Machine-learning estimates, not calculations

Compound & Theory & Remark & Ideal work of separation [J/m²] \\
\hline
As (0001) [R-3m] grown on MgAl₂C₂ (0001) [P-3m1] & surrogate r2SCAN+rVV10 & this method failed a lab check: work of separation & 0.7 \\
NaBr (100) [Fm-3m] grown on CdBr₂ (0001) [P6₃mc] [4H polytype] & surrogate r2SCAN+rVV10 & - & 0.2 \\
CoPt (101) [P4/mmm] grown on ScB₂ (11-20) [P6/mmm] & surrogate r2SCAN+rVV10 & - & 3.9 \\
Tm (0001) [P6₃/mmc] grown on ScNiSb (110) [F-43m] & surrogate r2SCAN+rVV10 & this method failed a lab check: work of separation & 2.7 \\